Machine-learning estimates, not calculations

{"formula": "o-hafnia", "sg": "Pca2₁", "case": "Al(Hf)–Mnᵢ complex", "xc": "ML-hybrid DFT (HSE06)", "remark": "shallow levels aren't counted", "E_CBM - E(3-/2-) [eV]": 0.3}